Within ML-r2SCAN meta-GGA, CrSi3V4 (No. 160) is found to have a largest spin moment within a sphere of 1.5 μB.

Within ML-r2SCAN meta-GGA, CuGeMnPt (No. 119) is found to have a largest spin moment within a sphere of 3.9 μB.

Ge3Mo3Rh9V14 (No. 12) was studied in ML-r2SCAN meta-GGA, where its largest spin moment within a sphere equals 0.9 μB.

Within ML-r²SCAN+U, GaO6TaV (No. 102) is found to have a largest spin moment within a sphere of 0.8 μB.